Rough figures, taken from calculations and perturbed at random

According to approximate r²SCAN, interstitial vanadium diffusion in wurtzite zinc monoxide (2+ charge state, unpaired electrons: 3) (remark: In r2SCAN a form with the displaced host atom further from the guest, or the host further rearranged, lies up to 0.2 eV below the lowest compact form; At the lowest form or the saddle a carrier is only weakly bound, and spreads over much of the supercell) has a (0 0 1) in-plane migration barrier of 0.85 eV.
According to approximate HSE06, Nb migration by the vacancy mechanism in HfO2 (space group P21/c) (monoclinic, on Hf's site, paired with a vacancy of Hf, charge -3) has a long-range migration barrier (along [0 0 1]) of 3.81 eV.
According to approximate HSE06, Zn on Si's site next to a vacancy of Si in diamond cubic Si has a (-1/-2) level measured from the valence band maximum of 0.71 eV.
At the approximate r2SCAN level, diffusing As interstitials with charge -1 in θ-Al2O3 shows a diffusion barrier (along [0 1 0]) of 0.1 eV.
According to approximate HSE06, the nearest-neighbour pair of the As_N substitutional defect and the V_Ga defect in wurtzite GaN (remark: As_N–v_Ga can rearrange into a lower defect) has a location of ε(-2/-3) above the valence band edge of 2.48 eV.
At the approximate HSE06 level, the Be_Ga-V_O pair in β-Ga2O3 (space group C2/m) shows a neutral binding energy of 1.96 eV.
At the approximate HSE06 level, B on Si's site next to Sc on Si's site in 4H-SiC shows a location of ε(-1/-2) above the valence band edge of 2.21 eV.
At the approximate HSE06 level, C on O's site in HfZrO4 (space group Pc) (an ordered alloy) (remark: the host may rearrange around C_O(+6); C_O(+6) may not be converged; the host may rearrange around C_O(+4)) shows a E_C − ε(+6/+4) of 3.29 eV.
At the approximate HSE06 level, Mg in place of one Zn atom paired with substitutional N on the O sublattice in crystalline InGaZnO4, with Ga and Zn ordered in rows shows a transition level above valence band (0/-1) of 2.15 eV.
At the approximate HSE06 level, a complex of chlorine at a tellurium site and a vacant cadmium site in zinc-blende CdTe shows a +1/-1 level, VBM-referenced of 0.25 eV.
At the approximate r2SCAN level, N-site As with an adjacent N vacancy in TaN (space group P-6m2) (WC-type) shows a migration barrier (within the (0 0 1) plane) of 5.21 eV.
According to approximate r2SCAN, Mg(i) [+2] in fluorite CaF2 has a rate-limiting migration barrier (in all three dimensions) of 2.57 eV.
According to approximate r2SCAN, Na on interstitial sites carrying total charge +1 in Y3Al5O12 (space group Ia-3d) (garnet) has a migration barrier (along [1 -1 1]) of 0.32 eV.
At the approximate HSE06 level, the first-neighbour pair formed by Y occupying one La site and an interstitial H atom in hexagonal La2O3 (space group P-3m1) shows a Fermi-level-dependent binding energy at mid-gap of 0.08 eV.
According to approximate HSE06, Zr replacing an In atom next to an O atom at an interstitial site in bixbyite In2O3 has a ε(+1/-1) referenced to the valence band edge of 1.81 eV.
According to approximate HSE06, a complex of an Al_B substitution and C on the N site in h-BN (space group P63/mmc) (remark: some electrons of Al_B(-2) may be the host's own) has a binding energy (positive if they attract) (Fermi level at the conduction band's bottom) of -0.75 eV.
At the approximate r2SCAN level, the -4 state of Zn_Sc–V_Sc pair in Sc2O3 (bixbyite) (remark: The guest and the vacancy have formal charges of one sign, so they may repel, and be kept together only by the definition) shows a hopping barrier for long-range diffusion (in all three dimensions) of 2.57 eV.
According to approximate HSE06, a B atom occupying a Mg site paired with a Ti atom occupying a Mg site in rock-salt MgO (remark: B_Mg–Ti_Mg can rearrange into a lower defect) has a thermodynamic charge transition level (0/-1) from the valence band of 6.07 eV.
At the approximate HSE06 level, Hf occupying one Al site as a nearest neighbour of the Mg-on-Al substitution in wurtzite AlN shows a transition level above valence band (0/-1) of 5.07 eV.
According to approximate HSE06, the Ca_Zr-Sc_Zr complex in baddeleyite (ZrO2) (remark: the host may rearrange around Ca_Zr–Sc_Zr(-1); the host may rearrange around Ca_Zr(0)) has a binding energy of the pair in charge state -1 of 0.58 eV.
According to approximate HSE06, interstitial Na [+1] in SiGe, ordered as zinc blende (the real alloy is random) has a migration energy (in all three dimensions) of 1.31 eV.
According to approximate HSE06, the 1NN complex of O on the N sublattice with the Hf_Si substitutional defect in beta-Si3N4 (space group P63/m) (remark: the host may rearrange around Hf_Si–O_N(-1)) has a transition level above valence band (-1/-3) of 4.35 eV.
According to approximate HSE06, N at a site normally held by S paired with one O atom in place of a host S atom at nearest-neighbour distance in 2H-WS2 (space group P63/mmc) (remark: N_S–O_S(0) has its parts in two layers) has a complex binding energy, N_S(0) + O_S(0) → N_S–O_S(0) of 0.33 eV.
At the approximate HSE06 level, a complex of S at a site normally held by O and a vacancy on the Si sublattice at nearest-neighbour separation in α-quartz SiO2 (remark: S_O–v_Si(-4) may not be converged; v_Si(-4) may not be converged) shows a reaction energy gain for S_O(0) + v_Si(-4) → S_O–v_Si(-4) of 1.25 eV.
At the approximate r2SCAN level, Mo interstitial carrying total charge 0 in ZnTe (zinc-blende) (remark: The search reached its limit of time before it had tried every likely hop, so a lower path is likelier than usual; At the highest saddle the closed shell isn't the lowest electronic state; If the spin changes on the way, to 4 unpaired electrons, the barrier in r2SCAN could be as low as 0.58 eV; If the spin changes on the way, to 4 unpaired electrons, the barrier in HSE06 could be as low as 0.59 eV; If the spin changes on the way, to 2 unpaired electrons, the barrier in r2SCAN in the smaller cell could be as low as 1.16 eV) shows an activation energy for migration (in all three dimensions) of 2.2 eV.
According to approximate r2SCAN, Ru_Al bound to a nearest-neighbour Al vacancy in fcc Al has a rate-limiting migration barrier (in all three dimensions) of 2.31 eV.
According to approximate HSE06, P on Ge's site next to interstitial H in diamond-cubic Ge (space group Fd-3m) has a charge-conserving binding energy for P_Ge(+1) + H_i(-1) → P_Ge–H_i(0) of 1.35 eV.
At the approximate HSE06 level, the As-on-Ga substitution as a nearest neighbour of Sn occupying one Ga site in cubic GaAs shows a binding energy, neutral complex from neutral partners of 0.34 eV.
At the approximate r2SCAN level, Pd interstitial [0] in BeO (wurtzite) shows a rate-limiting migration barrier (within the (0 0 1) plane) of 0.84 eV.
At the approximate HSE06 level, the Li_Zn-N_Se complex in zinc-blende ZnSe (space group F-43m) (remark: the host may rearrange around Li_Zn–N_Se(+1)) shows a E_C − ε(+1/-1) of 2.18 eV.
According to approximate HSE06, the As_C-C_i complex in diamond (C) has a neutral-state association energy of 4.76 eV.
At the approximate HSE06 level, a nearest-neighbor pair of the oxygen vacancy and silicon substituting for yttrium in C-type Y2O3 shows a ε(-1/-3) above the valence band maximum of 4.95 eV.